Estimates for ideal, clean interfaces

ML-estimated r²SCAN+rVV10 predicts that vanadium aluminum carbide (0001)/vanadium diboride (10-11) has a W_sep of 5.2 J m-2.
ML-estimated r²SCAN+rVV10 predicts that Sc₅Si₃(10-10)/VTc(110) has a W_sep of 4.2 J m-2.